1. Al5O3N3 (Pmm2): ML-r²SCAN highest piezoelectric d constant for shear deformation 7.9 pC/N
2. Ti11Ba4O26 (P1): ML-r²SCAN highest piezoelectric d constant for shear deformation 13.6 pC/N
3. Mn3Cu2O8 (P6_3mc): ML-r2SCAN+U and HSE06 highest piezoelectric d constant for shear deformation 2.52 pC/N
4. TiCdAgSnSN3 (R3m): ML-r²SCAN highest piezoelectric d constant for shear deformation 16.2 pC/N